This document contains no calculations or measurements, only machine-learned estimates of what each named method would give. Some random noise has been added.

[ML-r2SCAN] The relaxed adhesion energy (work per area to split the interface, minimized over which surface keeps the impurity) for a layer of In(101) on a substrate of 4H-type SiC(11-20) with 0.92 ML of B sandwiched between them (remark: not checked against measurements) is 1.2 J/m².
Note that the ML-r2SCAN+rVV10 impurity-modified work of separation for the Pd(001)-on-baddeleyite-type HfO2(111) interface carrying a sheet density of 1.0e15 H atoms per cm² (remark: this method failed a lab check: a work of adhesion's change between two substrates) is 0.8 J/m2.
ML-r2SCAN interfacial work of separation for the Mo(110)/ζ-Fe2N-type W2C(111) interface with 6.1 atoms/nm² of C (remark: not checked against measurements): 4.44 J/m².
This section concerns an interface holding Si impurities at 3.5e14 cm⁻² between Ag(001) and paratellurite-type TeO2(101) (remark: this method failed a lab check: a work of adhesion's change between two substrates), whose relaxed separation work (lower of the values for leaving the impurity on the film or on the substrate) in ML-r2SCAN+rVV10 is 0.49 J/m².
Note that the ML-r2SCAN separation energy per unit area (after relaxation, impurity kept on the side that minimizes the energy) for Pt(111) bonded to WO3(001) (monoclinic tungsten trioxide structure) with 12.0 atoms/nm² of S in between (remark: not checked against measurements) is 0.1 J/m2.
The ML-r2SCAN+rVV10 prediction for the work of separation of ZrC(001) (rock salt structure) coated with In(101), with 7.2 atoms/nm² of S at the boundary (remark: this method has passed no lab check, and failed one on pairs that react) is 0.6 J/m2.
[ML-r2SCAN+rVV10] The work of separation for TiN(001) on tungsten carbide-type TaN(10-10) with C at 7.1 atoms per nm² between them (remark: this method has passed no lab check, and failed one on pairs that react) is about 1.4 J/m².
System: the Ag(111)/tetragonal zirconia-type HfO2(101) junction incorporating a sheet density of 2.2e14 B atoms per cm² (remark: not checked against measurements); functional: ML-r2SCAN; work of separation (relaxed, with the impurity staying on whichever surface gives the lower energy): 0.6 J/m2.
